Surrogate-model predictions

| compound | case | functional | remark | ε(-2/-4) above the valence band maximum [eV] |
|---|---|---|---|---|
| wurtzite AlN | N_i defect and Zn on the Al sublattice side by side | ML-HSE06 | shallow levels aren't counted | 5.42 |